# Machine-learning estimates for real and hypothetical materials (not simulated directly)

- W (110) bonded to Ni₂B (101) (CuAl2 structure): ML-r2SCAN+rVV10 (remark: this method failed a lab check) interfacial work of separation 5.22 J m-2
- cubic Rb₆V₃Ge₂BiF₁₈ in Fm3̄m: ML-PBEsol+U electronic dielectric constant 2.92
- amorphous La81Zr15Sc4 oxide: ML-r2SCAN+rVV10 (remark: a learned potential made the glass) modulus of elasticity 85 GPa
- amorphous SiZnBOx (Si:Zn:B = 49:39:12): ML-r2SCAN+rVV10 (remark: a learned potential made the glass) gravimetric density 3.21 g/cm3